At the ML-DFT-r2SCAN level, Nd₄LuMgNbO₁₂ (No. 156) shows an electronic permittivity by r2SCAN of 4.77. According to ML-DFT-r2SCAN, Mg₄TaAsN₆ (No. 8) has an electronic permittivity by r2SCAN of 5.43. At the ML-PBE0 level, LiLa(SO₄)₂ (No. 5) shows an electronic permittivity of 2.60. According to ML-DFT-HSE06, SrLi₃Ca₂H₉ (No. 2) has an electronic permittivity of 3.69. According to ML-DFT-HSE06, CaIn₂P₂ (No. 194) has an electronic permittivity of 9.8. According to ML-DFT-r2SCAN, Al₃₁NiTe₃₂O₁₆ (No. 194) has an electronic permittivity by r2SCAN of 6.25. At the ML-DFT-HSE06 level, Rb4GeSiSe6 (Cm) shows an electronic permittivity of 3.78. At the ML-DFT-HSE06 level, Bi₂Se₂Te (No. 62) shows an electronic permittivity of 17.6. At the ML-DFT-r2SCAN level, Gd₂PbSeO₃ (No. 2) shows an electronic permittivity by r2SCAN of 6.02. According to ML-DFT-r2SCAN, MgZn₄Te₅ (No. 7) has an electronic permittivity of 7.02. At the ML-DFT-HSE06 level, BiMgVO₅ (No. 14) shows an electronic permittivity of 3.99. According to ML-r2SCAN+U and HSE06, YCrGeO5 (Pbam) has an electronic permittivity of 4.00.